None of the values below was calculated or measured; each is a machine-learned estimate of what the named method would yield. Some random noise has been added.

The value we adopt for the surrogate r2SCAN+rVV10 work of separation of the Mo(110)/NaCl(110) stack with 9.1e14 N atoms per square centimetre between the layers (remark: this method failed a lab check: a work of adhesion's change between two substrates) is 0.65 J m⁻².
The surrogate r2SCAN meta-GGA functional places the relaxed separation energy per unit area for an interface holding an amount of Mg equivalent to 0.60 ML between Sn(100) and HfGeO$_{4}$(001) (remark: not checked against measurements) at 1.19 J m⁻².
Note on the interface between Zn(0001) and NbB(111) containing N impurities at 7.3e14 cm⁻² (remark: not checked against measurements): relaxed separation energy per unit area with surrogate r2SCAN meta-GGA is 1.15 J m⁻².
For a film of Sn(100) on Si-ended Ti$_{3}$SiC$_{2}$(0001) with 0.20 ML of Al at the interface (remark: this method has passed no lab check, and failed one on pairs that react), the surrogate r2SCAN+rVV10 relaxed interfacial work of separation is 1.45 J m⁻².
